Surrogate-model predictions

With surrogate HSE06, we obtain for substitutional Mn on the Al sublattice next to interstitial C in wurtzite AlN (remark: shallow levels aren't counted) a transition level above valence band (-2/-3) of 4.98 eV.
Calculations on substitutional Li on the Zn site directly beside substitutional Li on the Zn site in zinc-blende ZnSe with ML-predicted HSE06 (remark: shallow levels aren't counted) yield a -1/-2 thermodynamic level (from VBM) of 0.33 eV.
With ML-estimated HSE06, we obtain for a Ga atom occupying a Mg site paired with Se substituting for O in rock-salt MgO (remark: shallow levels aren't counted) a ε(+1/-1) − E_V of 5.56 eV.
Calculations on Be on Hf's site next to interstitial N in monoclinic HfO2 (space group P21/c) with surrogate HSE06 (remark: shallow levels aren't counted) yield a E(-1/-3) − E_VBM of 3.49 eV.
Calculations on a complex of the H_i defect and the F-on-Se substitution at nearest-neighbour separation in 2H-WSe2 with ML-HSE06 (remark: shallow levels aren't counted) yield a ε(0/-1) − E_V of 1.4 eV.
Calculations on interstitial Mn next to interstitial Ni in 4H-SiC (space group P63mc) with estimated HSE06 (remark: shallow levels aren't counted) yield a transition level above valence band (+2/+1) of 0.99 eV.
Calculations on the Mg_Hf substitutional defect immediately neighbouring Cu at a site normally held by Hf in hafnon, HfSiO4 with estimated HSE06 (remark: shallow levels aren't counted) yield a thermodynamic -3/-4 level above the valence band of 2.72 eV.
With ML-predicted HSE06, we obtain for Be on Al's site next to Li on Al's site in α-Al2O3 (remark: shallow levels aren't counted) a thermodynamic charge transition level (-1/-2) from the valence band of 1.83 eV.
With ML-estimated HSE06, we obtain for a N atom occupying a Ge site paired with a Ni_i interstitial in diamond-cubic Ge (space group Fd-3m) (remark: shallow levels aren't counted) a ε(+1/-1) − E_V of 0.15 eV.
Calculations on Ge on the Si sublattice and P substituting for Si side by side in β-Si3N4 (space group P63/m) with estimated HSE06 (remark: shallow levels aren't counted) yield a -1/-3 ionization level above the VBM of 4.99 eV.
Calculations on the Mg_Ti-Si_O complex in anatase TiO2 (space group I41/amd) with estimated HSE06 (remark: shallow levels aren't counted) yield a transition level for 0/-2 relative to the VBM of 3.32 eV.
With estimated HSE06, we obtain for Zr occupying one Be site and a vacancy on the O sublattice on neighbouring sites in wurtzite BeO (remark: shallow levels aren't counted) a +2/+1 ionization level above the VBM of 5.12 eV.
Calculations on a B_In substitution paired with a lutetium atom occupying a zinc site in crystalline InGaZnO4, with Ga and Zn ordered in rows with surrogate HSE06 (remark: shallow levels aren't counted) yield a transition level above valence band (+2/+1) of 0.09 eV.
With ML-estimated HSE06, we obtain for the Mn_Ga-Na_i complex in wurtzite GaN (remark: shallow levels aren't counted) a transition level above valence band (+1/0) of 1.14 eV.
With ML-estimated HSE06, we obtain for a single Si atom replacing Zn paired with I on the S sublattice at nearest-neighbour distance in sphalerite (ZnS) (remark: shallow levels aren't counted) a +1/-1 level, VBM-referenced of 3.2 eV.
Calculations on Al in place of one C atom paired with an extra, interstitial Cl atom in diamond (C) with ML-HSE06 (remark: shallow levels aren't counted) yield a 0/-1 level, VBM-referenced of 4.22 eV.